Estimated by a model fitted to DFT

A nearest-neighbor Pd_Si–O_Si pair in Si was studied in surrogate HSE (remark: shallow levels aren't counted), where its (0/-) level's depth below the conduction band minimum equals 0.24 eV.

Within estimated HSE, a nearest-neighbor Na_Ga–Cu_Ga pair in GaAs (remark: shallow levels aren't counted) is found to have a (0/-) level relative to the valence band maximum of 0.22 eV.

Within ML-estimated HSE, Au diffusing interstitially in LaAlO₃ (No. 167) (rhombohedral, 1- charge state) is found to have a migration barrier of 1.2 eV.

Within ML-estimated HSE, C on N's site next to interstitial O in wurtzite AlN (P63mc) is found to have a binding energy Eb (isolated defects minus complex) for (C_N-Oᵢ)²⁺ formed from C_N⁺ + Oᵢ⁺ of 2.84 eV.